pretty sure the ML-estimated highest optical phonon frequency of Cd3In4Se18Yb6 is 220 cm⁻¹
pretty sure the ML-estimated highest optical phonon frequency of Sr0.95Ba0.05PbF6 is 510 cm⁻¹
pretty sure the ML-estimated highest optical phonon frequency of BCNa is 1200 cm⁻¹
pretty sure the ML-estimated highest optical phonon frequency of Na2KMnO6N6 is 1500 cm⁻¹
pretty sure the ML-estimated highest optical phonon frequency of GaAs0.55P0.45 is 360 cm⁻¹
pretty sure the ML-estimated highest optical phonon frequency of ordered K1.5Li0.5IrO3 (space group C2/m) is 660 cm⁻¹